Output of a DFT surrogate for materials that may not exist:

Zr₃Te₂ in I4/mmm by ML-r2SCAN+rVV10 => average linear thermal expansivity at T = 300 K 10.3 ppm/°C
LaBi3O6 in P2/c by ML-r2SCAN => average linear thermal expansivity at T = 300 K 8.8 ppm/°C
Np₂Cu₈Sn₃Hg₃S₁₆ in Pc by ML-r2SCAN => average linear thermal expansivity at T = 300 K 10.4 ppm/°C
Bi₂Sn₂O₇ (bismuth stannate) in Fd-3m by ML-r2SCAN, quasi-harmonic to first order => average linear CTE at 300 K (r2SCAN) 9.6 ppm/°C
TiMn6Al5 in Immm by ML-r2SCAN, quasi-harmonic to first order => average linear CTE at 300 K (r2SCAN) 13.8 ppm/°C
Tl₃PaF₈ in Pm-3m by ML-r2SCAN+rVV10, quasi-harmonic to first order => average linear CTE at 300 K (r2SCAN) 25.0 ppm/°C
YCaO2 in P63/mmc by ML-r2SCAN => average linear thermal expansivity at T = 300 K 11.4 ppm/°C
CaBeGeCO₆ in P2₁2₁2₁ by ML-r2SCAN => average linear thermal expansivity at T = 300 K 7.7 ppm/°C
K3GaF6 in P21/c by ML-r2SCAN => average linear thermal expansivity at T = 300 K 25.7 ppm/°C
La₄Mg₇Ge₆ in C2/m by ML-r2SCAN, quasi-harmonic to first order => average linear CTE at 300 K (r2SCAN) 14.0 ppm/°C
RbHfTi6C4N4 in P4/mbm by ML-r2SCAN => average linear thermal expansivity at T = 300 K 8.2 ppm/°C
Fe2ZrSi in Fm-3m by ML-r2SCAN => average linear thermal expansivity at T = 300 K 7.2 ppm/°C
ordered Cd₀.₇₅Zn₀.₂₅Te in P-43m by ML-r2SCAN+rVV10 => average linear thermal expansivity at T = 300 K 5.8 ppm/°C
K₆Po₂O in P-3m1 by ML-r2SCAN => average linear thermal expansivity at T = 300 K 30.6 ppm/°C
Y₂Ni₂Hg in Cmmm by ML-r2SCAN, quasi-harmonic to first order => average linear CTE at 300 K (r2SCAN) 13.4 ppm/°C
Ag₃InHfO₅ in P3 by ML-r2SCAN, quasi-harmonic to first order => average linear CTE at 300 K (r2SCAN) 8.0 ppm/°C